| crystal | symmetry | case | theory | remark | result |
|---|---|---|---|---|---|
| Gd$_{2}$BiO$_{2}$(001)/In$_{4}$Sn$_{3}$O$_{12}$(001) | - | - | ML-r²SCAN+rVV10 | this method failed a lab check | work per unit area to separate the interface into two free surfaces 3.4 J m⁻² |
| O$_{6}$Te$_{2}$Ti | P4$_{1}$2$_{1}$2, #92 | - | ML-r2SCAN | - | static relative permittivity 27 |
| Bi$_{2}$HfNi$_{2}$O$_{7}$ | Fd$\bar{3}$m, #227 | (211) surface | an ML model of the study of adsorption in HSE06 (starting from r²SCAN's structures) | - | HSE06 adsorption energy of CO -0.8 eV |
| amorphous Fe$_{0.8}$B$_{0.12}$Ti$_{0.04}$Hf$_{0.04}$ | - | - | ML-r2SCAN | a learned potential made the glass; the modulus is about 15% above a fully relaxed glass's | Young's modulus E 149 GPa |